formula	functional	electron injection barrier [eV]
Hf(0001)/SiO₂(001) (α-cristobalite type)	ML-r²SCAN+rVV10 with HSE06 band edges	2.70